These calculated values have been blurred a little, so none is exact.

For the metastable E(2+/+) - E_VBM for Ta on Hf's site next to interstitial H in HfZrO4 (Pc, an ordered alloy), the approximate r2SCAN meta-GGA value is about 4.2 eV.
The approximate HSE06 hybrid DFT data give the metastable acceptor ionization energy (0/-) for the P(Si)–Ge(Si) pair in quartz (SiO2) (P3221, no. 154) (remark: the host may rearrange around Ge_Si–P_Si(-1)) as 5.1 eV.
Within approximate HSE06 hybrid DFT, the metastable E(2+/+) - E_VBM for the N(P)–Be(In) pair in cubic InP (F-43m, no. 216) comes to 1.3 eV.
For the F(N)–Be(Ga) pair in wurtzite GaN (P63mc, no. 186), approximate HSE06 hybrid DFT gives the metastable acceptor ionization energy (0/-) as about 2.47 eV.
The approximate r2SCAN meta-GGA value of the metastable E(2-/3-) - E_VBM for the V(Y)–N(O) pair in bixbyite Y2O3 is about 2.44 eV.
With the approximate PBE0 functional, the metastable E(3-/4-) - E_VBM for the Sr(Hf)–Mg(Hf) pair in monoclinic HfO2 (P21/c, no. 14) (remark: Mg_Hf–Sr_Hf(-4) may not be converged) works out to 2.94 eV.
The value we adopt for the approximate r2SCAN meta-GGA metastable E(-/2-) - E_VBM of Ta on Hf's site next to Y on Hf's site in HfO2 (Pca21) is 4.7 eV.
As for the S(O)–La(Hf) pair in monoclinic HfO2 (P21/c, no. 14) (remark: a level of La_Hf–S_O may be missing), the metastable E(2+/+) - E_VBM with approximate r2SCAN meta-GGA comes out at about 0.03 eV.
Note on Ag on Zn's site next to a vacancy of S in zinc-blende ZnS (F-43m): metastable acceptor ionization energy (0/-) with approximate HSE06 hybrid DFT is about 1.0 eV.
If you need the metastable E(7+/6+) - E_VBM for the F(O)–C(O) pair in ordered Hf0.5Zr0.5O2 (Pc, no. 7, alloy with ordered site occupancy) (remark: the host may rearrange around C_O–F_O(+7); C_O–F_O(+7) may not be converged), approximate HSE06 hybrid DFT gives about 2.35 eV.
In approximate HSE06 hybrid DFT, the metastable E(+/0) - E_VBM associated with the N(i)–Si(Hf) pair in monoclinic HfO2 is about 2.9 eV.
Applied to the V(O)–Si(Zn) pair in wurtzite ZnO (remark: Si_Zn–v_O(+4) may not be converged), approximate r2SCAN meta-GGA gives the metastable E(4+/3+) - E_VBM as about 0.25 eV.
The approximate PBE0 prediction for the metastable E(+/0) - E_VBM of a vacancy of O next to a vacancy of Si in alpha-quartz SiO2 (P3221) is about 1.2 eV.
Modelling the H(i) defect in diamond-cubic Ge (Fd-3m, no. 227) with approximate HSE06 hybrid DFT, one finds that the metastable E(+/0) - E_VBM is about 0.7 eV.
Method: approximate r2SCAN meta-GGA; property: metastable acceptor ionization energy (0/-); structure: the H(i)–Zn(Al) pair in 2H-AlN; value: about 4.6 eV.
Method: approximate HSE06 hybrid DFT; property: metastable E(3+/2+) - E_VBM; structure: the N(O)–C(O) pair in ordered Hf0.5Zr0.5O2 (Pc, no. 7, alloy with ordered site occupancy) (remark: a level of C_O–N_O may be missing); value: about 3.2 eV.
